These calculated values have been blurred a little, so none is exact.

The approximate r²SCAN with hybrid band edges number for the electron barrier of the Hf0.8Si0.2O1.45N0.36/SiGe interface (remark: a learned potential made the glass; this method failed its lab check) is about 2.3 eV.
Evaluating the segregation energy (from the interior of Al0.5Ga0.5As) for Mg substituting for Al or Ga at the Al0.5Ga0.5As/GaAs(001) interface (areal density 1.56 × 10¹⁴ cm⁻²) with approximate DFT-HSE06 gives about -0.06 eV.
The value we adopt for the approximate DFT-r2SCAN segregation energy (from the interior of Si) of substitutional Sb on the Si site at the GaP/Si(001) interface (areal density 0.84 × 10¹⁴ cm⁻²) is 0.01 eV.
Approximate DFT-r2SCAN predicts the energy relative to the main interface site (in place of Si, in the second atomic layer of Si0.5Ge0.5) for the Si0.5Ge0.5/Si(001) heterostructure with an interfacial Ge or Si atom replaced by Al (areal density 1.69 × 10¹⁴ cm⁻²) (remark: the alloy is an ordered stand-in) to be 0.01 eV.
Entry for an interstitial Br atom at the Si0.5Ge0.5-on-Si(110) interface (areal density 1.19 × 10¹⁴ cm⁻²) (remark: another sort of site lies lower; the alloy is an ordered stand-in): approximate DFT-HSE06 segregation energy (from the interior of Si) = -0.14 eV.
The approximate DFT-HSE06 value of the binding energy (positive if they attract) (Fermi level at the conduction band's bottom) for Al on Y's site next to Hf on Y's site in cubic Y2O3 (Ia-3) is about 0.16 eV.
With approximate DFT-HSE06, the migration barrier (along [1 0 0]) for Mn migration by the interstitial mechanism in HfZrO4 (Pc, ordered ferroelectric, charge +3, unpaired electrons: 4) is about 1.92 eV.
Q: What is the approximate DFT-r2SCAN segregation energy (from the interior of In0.5Ga0.5P) for Al substituting for Ga or In at the In0.5Ga0.5P/GaAs(001) interface (areal density 0.78 × 10¹⁴ cm⁻²)? A: 0.07 eV.
Question: For vacancy-assisted diffusion of substitutional O on Si sites in 3C-silicon carbide (neutral, unpaired electrons: 2) (remark: The search reached its limit of time before it had tried every likely hop, so a lower path is likelier than usual; In r2SCAN the search met a form with two or more host atoms on other elements' sites, 4.7 eV under the path's top; The r2SCAN search in 128 sites also met a path whose top is at only about 6.1 eV; If the spin changes on the way, to 0 unpaired electrons, the barrier in r2SCAN could be as low as 4.90 eV, or lower if opposite spins part; If the spin changes on the way, to 0 unpaired electrons, the barrier in HSE06 could be as low as 5.23 eV, or lower if opposite spins part; In r2SCAN, in the smaller cell, this record's own spin lies at only 5.03 eV at the highest saddle of the path with 0 unpaired electrons), what is the migration barrier (in all three dimensions) in approximate DFT-r2SCAN? Answer: about 7.14 eV.
The approximate r²SCAN (Ansatz, on a learned potential's structure, mesh ang: 32) prediction for the segregation energy per defect of the Σ5(310) grain boundary of Mo doped interstitially with C at site 1 is -2.0 eV.
The approximate DFT-r2SCAN value of the segregation energy at the deepest site for In in W at 750 K is about -1.64 eV.
We report the approximate DFT-r2SCAN unrelaxed work of separation for the ZrO2–largely disordered IrSc interface, with 4.5 interfacial O atoms per nm² (remark: a learned potential made the glass) as 3.7 J/m².
